compound & theory & remark & effective work function (EWF) [eV] \\
\hline
Sb$_{3}$Ti gate electrode on amorphous Al$_{2}$O$_{3}$ & ML-DFT (r2SCAN) & a learned potential made the glass; this method failed a lab check & 4.55 \\
crystalline W$_{3}$MoN$_{4}$ gate electrode on amorphous SiO$_{2}$ & ML-DFT (r2SCAN) & a learned potential made the glass; this method failed a lab check & 4.98 \\
crystalline WYN$_{2}$ gate electrode on amorphous Al$_{2}$O$_{3}$, with 2 O/nm² at the interface & ML-DFT (r2SCAN) & a learned potential made the glass; this method failed a lab check & 3.62 \\
crystalline W$_{3}$TiN$_{4}$ gate electrode on amorphous HfO$_{2}$, with 2 O/nm² at the interface & ML-DFT (r2SCAN) & a learned potential made the glass; this method failed a lab check & 4.20 \\
largely disordered LaMo gate electrode on amorphous ZrO$_{2}$, with 7 O/nm² at the interface & ML-DFT (r2SCAN) & a learned potential made the glass; this method failed a lab check & 3.42 \\
CrIr gate electrode on amorphous Al$_{2}$O$_{3}$, with 7 O/nm² at the interface & ML-DFT (r2SCAN) & a learned potential made the glass; this method failed a lab check & 5.75 \\
crystalline PtTa gate electrode on amorphous Al$_{2}$O$_{3}$, with 7 O/nm² at the interface & ML-DFT (r2SCAN) & a learned potential made the glass; this method failed a lab check & 5.15 \\
Au$_{3}$Cr gate electrode on amorphous Al$_{2}$O$_{3}$ & ML-DFT (r2SCAN) & a learned potential made the glass; this method failed a lab check & 4.65 \\
Co$_{3}$Cd gate electrode on amorphous SiO$_{2}$ & ML-DFT (r2SCAN) & a learned potential made the glass; this method failed a lab check & 3.81 \\
Sr3Hf on amorphous ZrO2 & ML-DFT (r2SCAN) & a learned potential made the glass; this method failed a lab check & 3.55 \\
VW on amorphous Al2O3 & ML-DFT (r2SCAN) & a learned potential made the glass; this method failed a lab check & 3.94 \\
largely disordered CaNb gate electrode on amorphous ZrO$_{2}$ & ML-DFT (r2SCAN) & a learned potential made the glass; this method failed a lab check & 3.50 \\